Learned estimates of DFT results for materials that may not exist (not calculations).

ML-r²SCAN+rVV10 shifted to the HSE06 gap gives C8H8N2OSe (C2) a constringence of 13.3.
ML-r²SCAN shifted to the HSE06 gap predicts that orthorhombic TaIn3O7 (Cmcm, orthorhombic) has a constringence of 24.4.
ML-r²SCAN shifted to the HSE06 gap predicts that triclinic Fe2TiO7B2 (P1, triclinic) has a constringence of 14.2.
ML-r²SCAN+U shifted to the HSE06 gap predicts that monoclinic Ca2NiPr2O6 (C2/m, monoclinic) has a constringence of 34.5.